Estimates, from a fitted model

Figure 3. Structure of CaC8O6F4, whose ML-estimated ionization potential is 8.48 electronvolts.